Approximate values from a learned model for known or invented materials (not calculations)

ML-r²SCAN+U run on CoCrIO6 (Pnnm) finished: D_calc = 5.46 g cm⁻³
ML-r²SCAN+rVV10 run on orthorhombic BaBi24Ru8Sr (#38) finished: imaginary dielectric function ε2 (interband only) at 1.25 eV = 28.0
ML-r²SCAN+rVV10 run on trigonal As2S6Sr3 (#147) finished: predicted direct band gap deformation potential ∂Eg,dir/∂ln V = 0.76 eV
ML-r²SCAN+rVV10 run on Hg20H30Cl2MnN8O4 (P-1) finished: energy offset ΔE to the next same-spin valence band = 0.248 eV
ML-r²SCANh run on triclinic O16Ti5Zn4Zr (#1) finished: predicted SOC-corrected band gap = 4.25 eV
ML-r²SCAN+rVV10 run on orthorhombic O5Pb2SiZn (#19) finished: predicted direct band gap = 3.32 eV
ML-r²SCAN+rVV10 run on Rh(100) on top of Sr3P2O8(0001) finished: smallest cross-interface atomic separation = 2.43 Å
ML-DFT-r2SCAN run on monoclinic Mn2RuS4 (#12) finished: highest plasma frequency ωp in any direction = 2.28 eV
ML-r²SCAN+SOC run on B28H22Br4O4 (P-1) finished: valence-band linear Rashba/Dresselhaus spin-splitting coefficient = 0.0000 eV Å
ML-DFT-r2SCAN run on orthorhombic Ag3AsS4 (#31) finished: vibrational free energy at 298 K = -39 meV per atom
ML-DFT-r2SCAN run on triclinic La13O24Y3 (#1) finished: stiffness coefficient c12 = 96 GPa
ML-r²SCAN+rVV10 run on Pt3Te4(0001) on top of Rh(111), lattice match 2 finished: contact potential difference = -0.47 eV